Formula	Symmetry	System	Functional	Electron work function [eV]
orthorhombic ZrCoSi₂ (zirconium cobalt silicide)	Immm	(130) surface	ML-LDA	4.46